Approximate values from a learned model for possibly hypothetical materials (not first-principles results)

ML-r2SCAN+rVV10 shifted to the HSE06 gap run on TiVSnNO8 (Cmc21) finished: Δn(589 nm) = 0.160
ML-r2SCAN+U shifted to the HSE06 gap run on BaCaBi2O5 (P3m1) finished: Δn(589 nm) = 0.089
ML-r2SCAN+rVV10 shifted to the HSE06 gap run on SiBI7 (R3) finished: Δn(589 nm) = 0.068
ML-r2SCAN shifted to the HSE06 gap run on HAuF4 (I4/mcm) finished: Δn(589 nm) = 0.156
ML-r2SCAN+U run on SrYCrTcO6 (P21) finished: Δn(589 nm) = 0.139
ML-r2SCAN shifted to the HSE06 gap run on Zn2BeO3 (P21/c) finished: Δn(589 nm) = 0.0249
ML-r2SCAN+rVV10 shifted to the HSE06 gap run on CsBiSeS (R3m) finished: Δn(589 nm) = 0.48
ML-r2SCAN+U shifted to the HSE06 gap run on Na4FeNbTe2O12 (P1) finished: Δn(589 nm) = 0.027